Estimates for ideal, clean interfaces

With ML-r2SCAN+rVV10, we obtain for SiSe2(110) (Ibam) on K3OI(100) (Pm-3m) a work of separation of 0.41 J/m².

Calculations on Rb2O(111) (Fm-3m) on GaAs(111)A (F-43m) with ML-r2SCAN+rVV10 yield a work of separation of 0.46 J/m².

Calculations on Im-3m W(100) on Cmcm ZrSi(010) with ML-r2SCAN+rVV10 yield a work of separation of 4.69 J/m².

Calculations on AgMg(110) in contact with NiSi2(111) with ML-r2SCAN+rVV10 (remark: this method has passed no lab check, and failed one on pairs that react) yield a work of separation of 2.08 J/m².

Calculations on Er(0001) (P63/mmc) on Co2B(110) (I4/mcm) with ML-r2SCAN+rVV10 yield a work of separation of 4.33 J/m².

With ML-r2SCAN+rVV10, we obtain for CaF2(110) (Fm-3m) on ScAlN2(110) (Pmc21) [wurtzite (10-10)] a work of separation of 1.38 J/m².

With ML-r2SCAN+rVV10, we obtain for LaAsTe(001) (Pnma) on Ba4As2O(001) (I4/mmm) a work of separation of 0.8 J/m².

Calculations on ZrAl3(001) (I4/mmm) on PbTiO3(100) (P4mm) with ML-r2SCAN+rVV10 (remark: this method failed a lab check: work of separation) yield a work of separation of 2.23 J/m².

With ML-r2SCAN+rVV10, we obtain for PtGe2(110) (Pnnm) on Ti5Si3(10-10) (P63/mcm) a work of separation of 3.26 J/m².

With ML-r2SCAN+rVV10, we obtain for Au(100) (Fm-3m) on Ti3AlN(100) (Pm-3m) a work of separation of 3.79 J/m².

Calculations on Hf(0001) in contact with YF3(001) with ML-r2SCAN+rVV10 (remark: this method failed a lab check: a work of adhesion's change between two substrates) yield a work of separation of 1.35 J/m².

Calculations on Ta(110) (Im-3m) on ZnSb(001) (Pbca) with ML-r2SCAN+rVV10 (remark: this method failed a lab check: work of separation) yield a work of separation of 2.39 J/m².